Q: What does ML-r2SCAN with HSE06 band edges give for the interface between NbAl3 and AlAs(110) (remark: this method failed a lab check)?
A: The n-type barrier height is 0.68 eV.